Estimates, from a fitted model

# ML-estimated melting point [K]; ML-estimated formation enthalpy [eV/atom]
Mo<sub>0.9</sub>Fe<sub>0.1</sub> is 2345, 0.02
Fe0.99Te0.48Se0.52 is 1220, -0.25
Tm5CoAg3Ge5 is 1595, -0.70
Ga<sub>2</sub>Ni is 1051, -0.34
Eu<sub>3</sub>ScO<sub>6</sub> is 2415, -3.60
Al13Gd is 1124, -0.17
BaLi2Mg(PO4)2 is 1425, -2.99
Ba2In is 965, -0.39
Ag3BiS3 is 840, -0.21
Rb<sub>3</sub>BiPbCl<sub>10</sub> is 771, -1.51
GdRb<sub>4</sub>GeBr<sub>9</sub> is 799, -1.78
EuZnSiSe4 is 1290, -1.21
HfRh2 (P63/mmc) is 2127, -0.74
Ru<sub>5</sub>Sn<sub>3</sub> is 1691, -0.06
KSbBr<sub>6</sub> is 534, -0.94
LiNdSe<sub>2</sub> is 1633, -1.89
Mn<sub>6</sub>InGe<sub>3</sub>H<sub>9</sub>C<sub>3</sub> is 872, -0.07
TmBr<sub>3</sub> (R-3) is 1175, -2.16
CsSbCO is 788, -0.76
FeSiPt is 1354, -0.49
LuGaPt is 1831, -1.07
FO (Fdd2) is 104, -0.07
TeBr<sub>4</sub> is 451, -0.39
Rb<sub>2</sub>Cu<sub>2</sub>Se<sub>3</sub> is 892, -0.74
Nd2SiSe5 is 1532, -1.58
NbAgSe2 is 1422, -0.71
Ta<sub>5</sub>Co is 2142, -0.10
K<sub>2</sub>H<sub>5</sub>Cl<sub>7</sub> is 334, -1.18
K3GaFe2F12 is 981, -2.86
Nd<sub>3</sub>NbTe<sub>7</sub> is 1618, -1.27
F is 78.0, -0.22
YTm is 1648, -0.08